Properties predicted by machine learning for possibly hypothetical materials.

With ML-r²SCAN, we obtain for BaFe$_{4}$Zn (Cmmm, No. 65) a compression modulus of 65 GPa.
With ML-r²SCAN, we obtain for ZnRe$_{2}$N$_{4}$ (Pbcm, No. 57) a heat of formation of -0.2 eV per atom.